formula, symmetry, functional, result
Ti₁₂GeW₂O₃₂, "P1, triclinic", "ML-HSE06, on the structure from r²SCAN", electronic permittivity in HSE06 5.4
Tl₂BiScO₆, "P2₁/c, monoclinic", ML-HSE06 hybrid DFT, electronic permittivity 6.0
CaV₂O₄, "C222₁, orthorhombic", "ML-HSE06, on the structure from r²SCAN+U", electronic permittivity 4.9
CaZrGe₂O₇, "C2/m, monoclinic", ML-HSE06 hybrid DFT, electronic permittivity 3.2
BP3O6N2, P1, ML-HSE06 hybrid DFT, electronic permittivity 2.8
SrWO4, I41/a, ML-r²SCANh, electronic permittivity 3.2
KHgCl3, Pna21, ML-r2SCAN meta-GGA, electronic permittivity 3.1
Y2AlVO6, P21/c, ML-r²SCAN+U and HSE06, electronic permittivity 4.1